Estimated by a model fitted to DFT

[estimated r2SCAN+rVV10] tetragonal HfH₂(101)/cubic ScAl₃(110) stack: work of separation = 2.09 J/m^2
[estimated r2SCAN+rVV10] hexagonal Zr₃Al₃C₅(0001)/orthorhombic YGe₃(001) stack: work of separation = 2.15 J/m^2
[estimated r2SCAN+rVV10] tetragonal Cu₂HgSiTe₄(001)/tetragonal Ba₂CaWO₆(001) stack: work of separation = 1.02 J/m^2
[estimated r2SCAN+rVV10] P63/mmc Ti2AlN(0001) on P63/mmc AuSn(0001): work of separation = 3.66 J/m^2